Estimates for ideal, clean interfaces

{"compound": "Li2PdO2(001)/hexagonal ZnS(10-10)", "method": "ML-r²SCAN+rVV10", "work of separation [J/m²]": 0.54}
{"compound": "R-3m CuRhO2(10-11) on Fm-3m MgO(100)", "method": "ML-r²SCAN+rVV10", "work of separation [J/m²]": 1}
{"compound": "Ru(0001)/WB2(0001)", "method": "ML-r²SCAN+rVV10", "work of separation [J/m²]": 5.9}
{"compound": "Nb4N5(001)/Ca4Bi2O(001)", "method": "ML-r²SCAN+rVV10", "remark": "this method failed a lab check: work of separation", "work of separation [J/m²]": 1.57}
{"compound": "P4/mmm Ca3BN3(110) on I41/amd ScPO4(110)", "method": "ML-r²SCAN+rVV10", "work of separation [J/m²]": 0.84}
{"compound": "Ti5Si4(101)/TmIn3(110)", "method": "ML-r²SCAN+rVV10", "work of separation [J/m²]": 2.41}
{"compound": "β-W(110)/As2Se3(010)", "method": "ML-r²SCAN+rVV10", "remark": "this method failed a lab check: work of separation", "work of separation [J/m²]": 2.62}
{"compound": "Os(0001) on Sr-ended SrHfO3(010) (orthorhombic perovskite structure)", "method": "ML-r²SCAN+rVV10", "remark": "this method failed a lab check: a work of adhesion's change between two substrates", "work of separation [J/m²]": 0.93}
{"compound": "PdSb2(100)/Bi(01-12)", "method": "ML-r²SCAN+rVV10", "work of separation [J/m²]": 0.97}
{"compound": "MoSi2(001)/orthorhombic BiVO4(010)", "method": "ML-r²SCAN+rVV10", "remark": "this method failed a lab check: work of separation", "work of separation [J/m²]": 1.87}
{"compound": "HoRh(110)/Be(0001)", "method": "ML-r²SCAN+rVV10", "work of separation [J/m²]": 2.95}
{"compound": "TaRu(101)/FeNi(001)", "method": "ML-r²SCAN+rVV10", "work of separation [J/m²]": 5.08}
{"compound": "Fd-3m YNi2(100) on Fm-3m TbAs(100)", "method": "ML-r²SCAN+rVV10", "work of separation [J/m²]": 2.16}
{"compound": "MnSb(10-10)/Ta3B2(100)", "method": "ML-r²SCAN+rVV10", "work of separation [J/m²]": 2.99}
{"compound": "P6/mmm YGa2(10-11) on P63/mmc Zr(0001)", "method": "ML-r²SCAN+rVV10", "work of separation [J/m²]": 2.9}
{"compound": "MnPt(001)/Na(100)", "method": "ML-r²SCAN+rVV10", "work of separation [J/m²]": 1.74}
{"compound": "MgWO4(010)/Y2Ge2O7(001)", "method": "ML-r²SCAN+rVV10", "work of separation [J/m²]": 1.36}
{"compound": "I4/mmm In(001) on F-43m LiZnN(110)", "method": "ML-r²SCAN+rVV10", "remark": "this method failed a lab check: work of separation", "work of separation [J/m²]": 1.04}
{"compound": "Au(111)/PdGa(100)", "method": "ML-r²SCAN+rVV10", "work of separation [J/m²]": 2.16}
{"compound": "V3Ge(110)/TiC(100)", "method": "ML-r²SCAN+rVV10", "work of separation [J/m²]": 3.9}
{"compound": "Pm-3m Ni3Si(111) on P3121 AlAsO4(0001)", "method": "ML-r²SCAN+rVV10", "remark": "this method failed a lab check: work of separation", "work of separation [J/m²]": 1.03}
{"compound": "ScF3(110)/Sr2NBr(10-14)", "method": "ML-r²SCAN+rVV10", "work of separation [J/m²]": 0.57}
{"compound": "Ba3In2O6(001)/Ba5Ta4O15(0001)", "method": "ML-r²SCAN+rVV10", "work of separation [J/m²]": 0.81}
{"compound": "Pnma PdGe(101) on P-3m1 TiS2(0001)", "method": "ML-r²SCAN+rVV10", "remark": "this method failed a lab check: work of separation", "work of separation [J/m²]": 1}